Estimated by a model fitted to DFT

* ThGe(100) [Fm-3m]/ZrGe2(010) [Cmcm] interface: surrogate r2SCAN+rVV10 interfacial work of separation 2.23 J/m2
* Fd-3m YIr2(100) on Fm-3m Ar(110): surrogate r2SCAN+rVV10 (remark: this method failed a lab check: work of separation) interfacial work of separation 0.24 J/m2
* YSi2(11-20) [P6/mmm]/Pd(100) [Fm-3m] interface: surrogate r2SCAN+rVV10 interfacial work of separation 3.86 J/m2
* ZrIr3(111) [Pm-3m]/As2SO6(001) [P21212] interface: surrogate r2SCAN+rVV10 (remark: this method failed a lab check: work of separation) interfacial work of separation 1.38 J/m2
* HfRu(111) [Pm-3m]/ScAs(100) [Fm-3m] interface: surrogate r2SCAN+rVV10 interfacial work of separation 2.67 J/m2
* Tl2PtCl6(111) [Fm-3m]/Bi2Te3(0001) [R-3m] interface: surrogate r2SCAN+rVV10 interfacial work of separation 0.26 J/m2
* Cmcm YGe(111) on P-3m1 SrMg2Bi2(10-11): surrogate r2SCAN+rVV10 (remark: this method failed a lab check: work of separation) interfacial work of separation 0.95 J/m2
* ZrRu(111) [Pm-3m]/InSbS3(001) [Pnma] interface: surrogate r2SCAN+rVV10 (remark: this method failed a lab check: work of separation) interfacial work of separation 2.96 J/m2
* Hf(10-10) [P63/mmc]/HoTe(100) [Fm-3m] interface: surrogate r2SCAN+rVV10 interfacial work of separation 1.92 J/m2
* Pm-3m LaZn(110) on Pca21 HfO2(100): surrogate r2SCAN+rVV10 (remark: this method failed a lab check: work of separation) interfacial work of separation 1.67 J/m2
* SrHg(111) [Pm-3m]/BP(111)B [F-43m] interface: surrogate r2SCAN+rVV10 (remark: this method failed a lab check: work of separation) interfacial work of separation 2.29 J/m2
* Gd2BiO2(001) [I4/mmm]/XeF2(101) [I4/mmm] interface: surrogate r2SCAN+rVV10 (remark: this method failed a lab check: work of separation) interfacial work of separation 6.23 J/m2
* FeSn(10-10) [P6/mmm]/PtIn2(111) [Fm-3m] interface: surrogate r2SCAN+rVV10 interfacial work of separation 1.44 J/m2
* Li(111) [Im-3m]/LaCu2(0001) [P6/mmm] interface: surrogate r2SCAN+rVV10 interfacial work of separation 1.99 J/m2
* CoAl(110) on CaMoO4(112) (scheelite structure): surrogate r2SCAN+rVV10 (remark: this method failed a lab check: a work of adhesion's change between two substrates) interfacial work of separation 0.82 J/m2
* NiSb(10-11) [P63/mmc]/Al(110) [Fm-3m] interface: surrogate r2SCAN+rVV10 interfacial work of separation 2.56 J/m2